Calculated results with some random noise added

At the approximate HSE06 level, the C-on-O substitution as a nearest neighbour of the Hf-on-Ga substitution in monoclinic Ga2O3 shows an equilibrium binding energy at the conduction band's bottom of 1.19 eV.
At the approximate HSE06 level, a vacant N site beside an Al atom occupying a B site in h-BN shows a pair binding energy for a Fermi level at the valence band's top of 2.46 eV.
At the approximate HSE06 level, the Te-on-Si substitution next to one S atom in place of a host Si atom in Si-I shows a complex binding energy, S_Si(0) + Te_Si(0) → S_Si–Te_Si(0) of 1.95 eV.
At the approximate HSE06 level, the C_O-C_O complex in quartz (SiO2) [P3221] (remark: C_O–C_O(-2) has rearranged away from the named sites) shows a -1/-2 level relative to the VBM of 7.54 eV.
At the approximate HSE06 level, substitutional F on the O sublattice next to Zr on the Al site in alpha-Al2O3 [R-3c] shows a fixed-charge binding energy for F_O(-1) + Zr_Al(0) → F_O–Zr_Al(-1) of 2.26 eV.
According to approximate HSE06, the Ba_Hf-Zr_Hf complex in monoclinic HfO2 [P21/c] (remark: the host may rearrange around Ba_Hf–Zr_Hf(0)) has a ε(0/-2) measured down from the conduction band edge of 4.17 eV.
According to approximate HSE06, the Ga_Si-S_C pair in 4H-SiC has a ε(+1/0) − E_V of 3.01 eV.
According to approximate HSE06, a complex of the V_Zn defect and the Li_Zn substitutional defect at nearest-neighbour separation in crystalline InGaZnO4, with Ga and Zn ordered in rows (remark: the host may rearrange around Li_Zn–v_Zn(0); the host may rearrange around v_Zn(0)) has a binding energy for all-neutral constituents of 1.21 eV.